Cu2GeTe3(010) (Imm2) on top of Ca3BiN(110) (Pm-3m) | ML-r2SCAN+rVV10 with HSE06 band edges (remark: this method failed a lab check) | ΦBn: 1.02 eV